Rough figures, taken from calculations and perturbed at random

Task: estimate the approximate HSE06 result for a vacancy of C next to a vacancy of C in 3C-SiC (space group F-43m).
Answer: binding energy of the complex for Fermi energy at mid-gap (isolated defects minus complex) -0.05 eV

Q: What does approximate HSE06 give for the barium–nitrogen complex (Ba_Hf–N_O) in m-hafnia (remark: Ba_Hf–N_O(0) has rearranged away from the named sites; the host may rearrange around Ba_Hf–N_O(0); the host may rearrange around Ba_Hf(0))?
A: The binding energy of the complex for neutral defects (isolated defects minus complex) is 2.7 eV.

Task: estimate the approximate HSE06 result for Fe on Ga's site next to interstitial Be in wurtzite GaN (space group P63mc).
Answer: binding energy of the complex for Fermi energy at the valence band edge (isolated defects minus complex) 0.42 eV